Learned estimates of DFT results (not calculations):

ML-r2SCAN run on hexagonal LaGeSn (#189) finished: width of hyperbolic range = 0.000 eV